# Properties predicted by machine learning (not calculations)

| crystal | method | remark | φ_Bn [eV] |
|---|---|---|---|
| vacancy-ordered double perovskite Cs2ZrCl6(111) covered by hexagonal ZrB2(0001) | ML-r2SCAN+rVV10 with HSE06 band edges | this method failed a lab check | 0.67 |
| cubic CaF2(111) covered by hexagonal Nb5N6(10-10) | ML-r2SCAN+rVV10 with HSE06 band edges | this method failed a lab check | 2.31 |
| Pm-3m Ni3Ge(111) on P-4m2 InGaP2(100) [zincblende (110)] | ML-r2SCAN+rVV10 with HSE06 band edges | this method failed a lab check | 0.66 |
| Pm-3m CuAu3(111) on Pna21 BiInO3(010) | ML-r2SCAN+rVV10 with HSE06 band edges | this method failed a lab check | 1.84 |
| rhombohedral GeTe(11-20) covered by cubic ThN(110) | ML-r2SCAN+rVV10 with HSE06 band edges | this method failed a lab check | 0.48 |
| B1 MgO(100) covered by tetragonal TiSb2(101) | ML-r2SCAN+rVV10 with HSE06 band edges | this method failed a lab check | 3.48 |
| monoclinic B4C(010) covered by face-centered cubic Au(111) | ML-r2SCAN+rVV10 with HSE06 band edges | this method failed a lab check | 2.38 |
| cubic antiperovskite Na3OCl(100) covered by orthorhombic CrB(010) | ML-r2SCAN+rVV10 with HSE06 band edges | this method failed a lab check | 0.16 |
| P63/mmc Mg(0001) on F-43m VFeSb(110) | ML-r2SCAN+rVV10 with HSE06 band edges | this method failed a lab check | 0.60 |
| P-3m1 ZrTe2(0001) on Cc Cu2GeSe3(010) | ML-r2SCAN+rVV10 with HSE06 band edges | this method failed a lab check | 0.16 |
| cuprite Cu2O(110) covered by tetragonal CoPt(100) | ML-r2SCAN+rVV10 with HSE06 band edges | this method failed a lab check | 0.89 |
| P63/mmc V2GaC(0001) on R3m Sb2TeSe2(0001) | ML-r2SCAN+rVV10 with HSE06 band edges | this method failed a lab check | -0.21 |